According to ML-r2SCAN+rVV10 with HSE06 band edges, the hexagonal WS₂(0001)/monoclinic Lu₂WO₆(100) heterojunction has a conduction band offset ΔE_c (positive if lower in Lu₂WO₆) of -1.3 eV.
At the ML-r2SCAN level, the Mn-Ni-In compound MnNi₁₄In (R3m, rhombohedral) shows a magnetic polarization J of 0.83 T.
At the ML-r2SCAN and r2SCAN+rVV10 level, La₆Te₄Se₃S₂ (P3̄m1, trigonal) shows a max. polar LO freq. of 280 1/cm.
According to ML-r2SCAN, CaBe2AsP (P3m1) (at 300 K) has an anharmonic phonon linewidth as a percentage of phonon frequency (weighted by heat capacity) of 0.7.
According to ML-r2SCAN, Ir₅Si₃Pt₇ (Cmmm, orthorhombic) has a spin polarization ratio at the Fermi energy (absolute value) of 2 %.
At the ML-r2SCAN level, GaMo3S6 (Imm2) shows an E of 136 GPa.
At the ML-r2SCAN shifted to the HSE06 gap level, NpAs₄S₁₂ (I4₁/a, tetragonal) shows a predicted absorption onset relative to the band gap of 0.09 eV.
According to ML-r2SCAN+rVV10, Ba2Cu2Ga (R-3m) has a minimum plasma energy ħω_p of 2.4 eV.